The ML-estimated band gap of RbCu3Ge2O6 is close to 2.37 eV.
The ML-estimated fundamental band gap of Mg0.06Zn0.94Se is close to 2.9 eV.
Similarly, the ML-estimated energy gap of KBP4O12 is 7.8 eV.
Students should remember that Cs0.94Rb0.06YbSe2 has an ML-estimated forbidden gap of 1.89 eV.